Machine-learning estimates, not calculations

We ran ML-predicted r2SCAN+rVV10 on Pnnm Zr2Se(010) on Pmn21 Cu2MgSiS4(010) (remark: this method failed a lab check: work of separation) and found that its separation work is 1.61 J m⁻².
We ran ML-predicted r2SCAN+rVV10 on a film of Pm-3m LaMg (100) on P63/mmc Ti (10-10) and found that its separation work is 2.37 J m⁻².
When a film of Fm-3m Cu (111) on Pnma ThS2 (001) is calculated with ML-predicted r2SCAN+rVV10 (remark: this method failed a lab check: work of separation), the separation work is 1.48 J m⁻².
When P63/mmc Os(0001) on Pm-3m HfIr3(110) is calculated with ML-predicted r2SCAN+rVV10, the separation work is 5.28 J m⁻².
When a film of R-3m Sb2Te3 (0001) on P-3m1 MgI2 (01-11) is calculated with ML-predicted r2SCAN+rVV10, the separation work is 0.21 J m⁻².
We ran ML-predicted r2SCAN+rVV10 on a film of P-3m1 HfTe2 (0001) on Pmmn Ag3Sn (100) and found that its separation work is 0.55 J m⁻².
When a film of Fdd2 PdF4 (110) on Fm-3m SrCl2 (111) is calculated with ML-predicted r2SCAN+rVV10, the separation work is 0.71 J m⁻².
We ran ML-predicted r2SCAN+rVV10 on I4/m Hf5Te4(100) on P-421c Pd4Se(100) and found that its separation work is 2.45 J m⁻².
We ran ML-predicted r2SCAN+rVV10 on a film of Fm-3m Al (111) on P21/c Co2Al9 (101) and found that its separation work is 2.6 J m⁻².
We ran ML-predicted r2SCAN+rVV10 on Al (111) on CaSnO3 (001) (remark: this method failed a lab check: a work of adhesion's change between two substrates) and found that its ideal work of separation (W_sep) is 1.94 J m⁻².
We ran ML-predicted r2SCAN+rVV10 on a film of Pm-3m ZrIr3 (100) on P6/mmm YSi2 (10-10) and found that its separation work is 6.63 J m⁻².
We ran ML-predicted r2SCAN+rVV10 on Pm-3n V3Ge(111) on R-3m PtTe(0001) and found that its separation work is 2.71 J m⁻².
When a film of R-3m B13C2 (01-12) on P-3m1 Sb2Te (0001) is calculated with ML-predicted r2SCAN+rVV10, the separation work is 1.64 J m⁻².
We ran ML-predicted r2SCAN+rVV10 on a film of Pnnm NiSb2 (101) on F-43m ZrCoBi (100) (remark: this method failed a lab check: work of separation) and found that its separation work is 1.99 J m⁻².
When a film of Pm-3m YPt3 (100) on Pm-3m CoGa (111) is calculated with ML-predicted r2SCAN+rVV10, the separation work is 4.07 J m⁻².
We ran ML-predicted r2SCAN+rVV10 on P4/mmm MnPt(110) on P63/mmc Co(10-10) and found that its separation work is 3.98 J m⁻².